# A fitted model's guesses for real and hypothetical materials (not first-principles results)

Task: estimate the ML-r2SCAN result for ordered AlSb₀.₅As₀.₅(114) (No. 115).
Answer: valence band maximum below the vacuum level 5.26 eV

Task: estimate the ML-r2SCAN+rVV10 result for the strontium(111)/Sr-terminated orthorhombic perovskite-type strontium hafnate (101) interface (remark: this method failed a lab check).
Answer: work of separation (WoS) 0.86 J m⁻²

Task: estimate the ML-r2SCAN+rVV10 result for the ruthenium aluminide (110)/α-MoB-type molybdenum monoboride (112) interface (remark: this method failed a lab check).
Answer: work of separation (WoS) 4.39 J m⁻²

Q: What does ML-r2SCAN give for amorphous Al₀.₅₂Hf₀.₃₃La₀.₁₅O₁.₆₆ (remark: a learned potential made the glass)?
A: The low-frequency dielectric constant is 14.7.